Estimated by a model fitted to DFT

crystal; space group; system; method; remark; result
polar orthorhombic HfO2; -; one Cu atom in an interstitial position as a nearest neighbour of substitutional Sr on the Hf site; estimated HSE06; -; binding energy for Sr_Hf(-2) + Cu_i(+2) → Sr_Hf–Cu_i(0) 1.01 eV
alpha-Al2O3; -; 1NN complex of Fe on the Al sublattice with substitutional Ca on the Al site; surrogate HSE06; -; energy released by the reaction Ca_Al(0) + Fe_Al(+1) → Ca_Al–Fe_Al(+1) 0.87 eV
diamond cubic Si; Fd-3m; Fe_i interstitial beside a Co interstitial; surrogate HSE06; -; binding energy in the neutral charge state 0.34 eV
β-Si3N4; -; lanthanum atom occupying a silicon site beside hafnium replacing a silicon atom; estimated HSE06; -; stabilization energy of the pair in Hf_Si(0) + La_Si(-1) → Hf_Si–La_Si(-1) 0.2 eV
bixbyite Sc2O3; -; Si on Sc's site next to Ti on Sc's site; ML-predicted HSE06; shallow levels aren't counted; transition level above valence band (0/-1) 5.15 eV
zinc-blende GaAs; -; N on the As sublattice paired with a single W atom replacing Ga at nearest-neighbour distance; estimated HSE06; -; binding energy associated with N_As(0) + W_Ga(+2) → N_As–W_Ga(+2) 0.12 eV
4H-SiC; P63mc; Be at a site normally held by Si adjacent to the Zn_C substitutional defect; surrogate HSE06; shallow levels aren't counted; thermodynamic +1/0 level above the valence band 0.54 eV
germanium; -; nearest-neighbor pair of a Ge vacancy and substitutional W on the Ge sublattice; surrogate HSE06; shallow levels aren't counted; location of ε(-1/-2) above the valence band edge 0.46 eV
hexagonal GaN; -; 1NN complex of the O_N substitutional defect with interstitial Ga; estimated HSE06; -; energy gain upon O_N(+1) + Ga_i(+1) + e⁻ → O_N–Ga_i(+1) 0.4 eV
InP; F-43m; migration of interstitial C, zinc-blende, charge -2; ML-estimated r2SCAN; -; migration energy 1.23 eV
cubic BN; -; Ga_N-Sc_B pair; ML-predicted HSE06; -; binding energy (attraction positive) for Ga_N(+2) + Sc_B(0) → Ga_N–Sc_B(+2) 1.39 eV
zinc-blende ZnSe; -; Ga_Zn substitution next to an extra, interstitial lithium atom; ML-HSE06; shallow levels aren't counted; thermodynamic +2/0 level above the valence band 1.92 eV
Ga2O3; C2/m; Mo migration by the vacancy mechanism, β-phase, on Ga's site, paired with a vacancy of Ga, charge -2; surrogate r2SCAN; -; migration enthalpy 2.75 eV
monoclinic ZrO2; -; Ba_Zr-N_O pair; ML-HSE06; -; association energy for Ba_Zr(-2) + N_O(-1) → Ba_Zr–N_O(-3) -0.72 eV
AlAs; -; +2 state of vacancy-mediated C_As (V_As partner), zinc-blende; ML-estimated HSE06; -; migration barrier 2.39 eV
MgO; Fm-3m; arsenic replacing an oxygen atom paired with gallium on the magnesium site; ML-predicted HSE06; shallow levels aren't counted; energy of the +4/+3 transition above the valence band top 0.63 eV